However they are worded, all statements below give machine-learned estimates of the named method's results, not calculations or measurements. Some random noise has been added.

For reference, the estimated r2SCAN dopant segregation energy (best interface site relative to the semiconductor interior, negative if the interface is preferred) for Zn occupying one Si site located at the Si(001)/amorphous Hf2La2O7 boundary (remark: an idealized interface; a learned potential made the glass) is 0.13 eV.
Next is the interface between Cr(110) and matlockite-type LaOBr(001) containing 13.6 atoms/nm² of F (remark: this method failed a lab check: a work of adhesion's change between two substrates), where estimated r2SCAN+rVV10 puts the work of separation (relaxed separated slabs minus the joined interface, per unit area, with the impurity on its preferred side) at about 0.2 J/m2.
According to estimated r2SCAN, the relaxed interfacial work of separation for La(001) on wurtzite-type GaN(11-20) with B at 1.00 monolayer coverage between them (remark: not checked against measurements) equals 1.8 J/m2.
Modelling a defect pair in SiGe, ordered as zinc blende (the real alloy is random) with a single Nb interstitial next to F on the Si sublattice with estimated HSE06, one finds that the neutral complex binding energy is 2.41 eV.
The neutral binding energy (referenced to the two isolated neutral defects, positive if pairing is favoured) that estimated HSE06 assigns to one As atom in place of a host O atom paired with the Be_Sc substitutional defect at nearest-neighbour distance in bixbyite Sc2O3 is about 2.2 eV.
Based on estimated HSE06, the defect-pair binding energy for a defect pair in SiGe with the B_i defect next to an extra Na atom between lattice sites (remark: all defects neutral) is estimated at about 1.50 eV.
For reference, the estimated HSE06 pairwise binding energy for anatase TiO2 containing a single Ge atom replacing Ti and W at a site normally held by Ti as nearest neighbours (remark: all defects neutral) is 1.0 eV.
The table lists the estimated HSE06 binding energy (energy released when two neutral defects form a neutral pair) for substitutional Bi on the Zn site next to Pt at a site normally held by Zn in ZnO (P63mc) as 1.4 eV.
Estimated HSE06 | the O interstitial added to a monovacancy with four Si substituted in its first shell in Ge (Fd-3m) | incremental binding energy (separate cluster and interstitial minus the combined complex, all neutral) | 2.7 eV
System: a pair of adjacent defects in GaN comprising an interstitial Nb atom and a vacancy left by a missing N atom; functional: estimated HSE06; binding energy (separated minus paired, all defects neutral): 3.4 eV.
If you need the relaxed separation work for the Sn(100)/Mo2N(101) (anti-anatase structure) stack with F at a dose of 1.3e15 cm^-2 between the layers (remark: this method has passed no lab check, and failed one on pairs that react), estimated r2SCAN+rVV10 gives about 0.64 J/m2.
Evaluating the binding energy (drop in energy from two distant neutral defects to one neutral pair) for a pair of adjacent defects in SiGe (F-43m) comprising the Si monovacancy and Ca substituting for Ge with estimated HSE06 gives 3.1 eV.
